formula	symmetry	theory	ε(0)
Ca3V2O8	P1	ML-r2SCANh	12.1
Ba3SrNiO5	P4/nmm	ML-r2SCAN+U, with HSE06's ε∞	34.0
NiGa2GeSe6	C2/c	ML-r2SCAN+U and HSE06	13.6
Li3InAs2	Ibam	ML-r2SCAN meta-GGA	18.9